Surrogate-model predictions

[surrogate r2SCAN+rVV10] Fm-3m Au(110) on R-3m RbErO2(10-14) (remark: this method failed a lab check: work of separation): work of separation = 0.88 J/m²
[surrogate r2SCAN+rVV10] WC(10-10) on Pb3O4(100) (remark: this method failed a lab check: work of separation): work of separation = 1.58 J/m²
[surrogate r2SCAN+rVV10] Os(10-11) on Hf5Al3N(10-10): work of separation = 5.3 J/m²
[surrogate r2SCAN+rVV10] ScAs(100) on Ti2AlC(0001): work of separation = 3.22 J/m²
[surrogate r2SCAN+rVV10] NbIr(100) on Ba3Nb2O8(01-12) (remark: this method failed a lab check: work of separation): work of separation = 1.39 J/m²
[surrogate r2SCAN+rVV10] Pm-3m NbIr3(100) on Cmcm BaPd(111): work of separation = 2.72 J/m²
[surrogate r2SCAN+rVV10] TiGa3(101) on CaAg(111): work of separation = 1.91 J/m²
[surrogate r2SCAN+rVV10] La(001) on top of PbWO4(001) (remark: this method failed a lab check: a work of adhesion's change between two substrates): work of separation = 1.63 J/m²
[surrogate r2SCAN+rVV10] R-3m Sb2Te3(0001) on R-3m KPrO2(0001): work of separation = 0.35 J/m²
[surrogate r2SCAN+rVV10] Fe(100) on MgI2(01-11) (remark: this method failed a lab check: work of separation): work of separation = 0.84 J/m²
[surrogate r2SCAN+rVV10] NdZn(111) on BaAu2P4(001) (remark: this method failed a lab check: work of separation): work of separation = 2.24 J/m²
[surrogate r2SCAN+rVV10] I-4 Ni3P(100) on Fd-3m HfMo2(110): work of separation = 4.71 J/m²
[surrogate r2SCAN+rVV10] R-3m RbHoS2(0001) on P-3m1 TiS2(0001): work of separation = 0.38 J/m²
[surrogate r2SCAN+rVV10] Fe(110) on top of ReB2(10−10) (remark: this method has passed no lab check, and failed one on pairs that react): work of separation = 5.05 J/m²
[surrogate r2SCAN+rVV10] P63/mmc PtSn(10-10) on I41/amd Mg2NF(101) (remark: this method failed a lab check: work of separation): work of separation = 1.22 J/m²
[surrogate r2SCAN+rVV10] TmIn3(100) on Li2AgSb(110) (remark: this method failed a lab check: work of separation): work of separation = 1.24 J/m²
[surrogate r2SCAN+rVV10] SnO(001) on SrTiN2(001): work of separation = 0.52 J/m²
[surrogate r2SCAN+rVV10] Li3N(10-10) on cubic ZrO2(111): work of separation = 0.71 J/m²
[surrogate r2SCAN+rVV10] P6/mmm FeSn(0001) on P63mc BeO(10-10) (remark: this method failed a lab check: work of separation): work of separation = 1.22 J/m²
[surrogate r2SCAN+rVV10] CdP2(100) on CaHCl(001): work of separation = 0.3 J/m²
[surrogate r2SCAN+rVV10] TiAl(101) on NaLuS2(0001) (remark: this method failed a lab check: work of separation): work of separation = 0.49 J/m²
[surrogate r2SCAN+rVV10] Pd(001) on top of TiSi(110) (remark: this method has passed no lab check, and failed one on pairs that react): work of separation = 4.12 J/m²
[surrogate r2SCAN+rVV10] IrGe(001) on IrSi(011): work of separation = 3.76 J/m²
[surrogate r2SCAN+rVV10] Zr2Ni(110) on Ru2B3(10-11): work of separation = 4.71 J/m²